Estimates for ideal, clean interfaces

formula	method	remark	result
PtCoO2 (01-12)/Rh (111) interface	ML-r²SCAN+rVV10	-	separation work 2.93 J/m²
BaO2H2 (001)/CuPN2 (100) interface	ML-r²SCAN+rVV10	-	separation work 1.24 J/m²
Al (001) bonded to GeO2 (101) (rutile structure)	ML-r²SCAN+rVV10	this method failed a lab check: a work of adhesion's change between two substrates	ideal work of separation (W_sep) 2.71 J/m²
Sn (100)/ScGe (010) interface	ML-r²SCAN+rVV10	-	separation work 1.53 J/m²
V3B4 (001)/SnF4 (001) interface	ML-r²SCAN+rVV10	this method failed a lab check: work of separation	separation work 1.63 J/m²
Ba(110) on NbO(110) (niobium monoxide structure)	ML-r²SCAN+rVV10	this method has passed no lab check, and failed one on pairs that react	ideal work of separation (W_sep) 1.82 J/m²
hexagonal Co (10-11)/Ni3Sn4 (20-1) interface	ML-r²SCAN+rVV10	-	separation work 2.94 J/m²
WSi2 (110)/HfC (100) interface	ML-r²SCAN+rVV10	-	separation work 2.82 J/m²
Pnma Bi2S3(100) on I-42d ZnSnP2(110)	ML-r²SCAN+rVV10	-	separation work 0.49 J/m²
Imm2 Cu2SnTe3(101) on P63/m Si3N4(0001)	ML-r²SCAN+rVV10	this method failed a lab check: work of separation	separation work 1.31 J/m²
CuZn (110) bonded to W-terminated WC (0001) (tungsten carbide structure)	ML-r²SCAN+rVV10	this method has passed no lab check, and failed one on pairs that react	ideal work of separation (W_sep) 3.91 J/m²
Cu3Au (110)/HfB2 (0001) interface	ML-r²SCAN+rVV10	-	separation work 4.22 J/m²